| Crystal | Symmetry | Method | CBM effective mass [m_0] |
|---|---|---|---|
| Rb2VSb2S | P-1 | ML-r2SCAN+rVV10 | 2.23 |
| LiBBr$_{4}$ | P$\bar{4}$2c, No. 112 | ML-r2SCAN+rVV10 | 1.10 |
| CsDyGeI$_{6}$ | P312, No. 149 | ML-r2SCAN+rVV10 | 2.38 |
| K6Be8O11 | P-1 | ML-r2SCAN | 0.55 |
| HoTl$_{6}$CrBi$_{4}$Se$_{12}$ | Cm, No. 8 | ML-r2SCAN+rVV10 | 0.53 |
| CaTl$_{2}$InBiB$_{2}$S$_{10}$ | P1, No. 1 | ML-r2SCAN | 0.77 |
| Li$_{2}$CdZrF$_{8}$ | I$\bar{4}$, No. 82 | ML-r2SCAN | 9.7 |
| C$_{13}$H$_{10}$BrFO$_{2}$ | P$\bar{1}$, No. 2 | ML-r2SCAN+rVV10 | 6.7 |
| AgCdAlTe$_{3}$ | C222, No. 21 | ML-r2SCAN | 0.133 |
| Pr$_{4}$Sn$_{3}$Se$_{12}$ | R3c, No. 161 | ML-r2SCAN | 1.17 |
| Sn$_{3}$Ir$_{2}$Se$_{3}$ | R$\bar{3}$, No. 148 | ML-r2SCAN | 0.50 |
| K$_{3}$Zn$_{2}$AsO$_{6}$ | C2/m, No. 12 | ML-r2SCAN | 0.37 |